Compound & Space group & Method & 700–1350 nm absorption cross section per volume of a sphere in water in the small-particle limit [μm²/μm³] \\
\hline
hexagonal Zn$_{6}$In$_{3}$Ac$_{2}$ & P-62m, no. 189 & ML-r2SCAN & 4.3 \\
orthorhombic Ir$_{5}$NbTa$_{6}$ & Immm, no. 71 & ML-r2SCAN & 5.1 \\
orthorhombic Zn$_{4}$Cu$_{4}$Ag$_{3}$ & Immm, no. 71 & ML-r2SCAN & 0.84 \\
cubic AlPd$_{3}$Hf & Pm-3m, no. 221 & ML-r2SCAN & 7.4 \\